Machine-learning estimates, not calculations

ML-predicted r2SCAN+rVV10 gives Pt$_{2}$Ge(11$\bar{2}$1) [P$\bar{6}$2m]/NbP(101) [I4$_{1}$md] a work of separation of 3.17 J/m². ML-predicted r2SCAN+rVV10 gives Au(111) [Fm$\bar{3}$m]/CuAl$_{2}$(101) [I4/mcm] a work of separation of 2.7 J/m². ML-predicted r2SCAN+rVV10 predicts that Ce(001) on Y2SiO5(001) (X2 oxyorthosilicate structure) (remark: this method failed a lab check: a work of adhesion's change between two substrates) has a work of separation of 1.47 J/m². ML-predicted r2SCAN+rVV10 gives TiN(100) [Fm$\bar{3}$m]/CuAl(001) [C2/m] a work of separation of 1.62 J/m².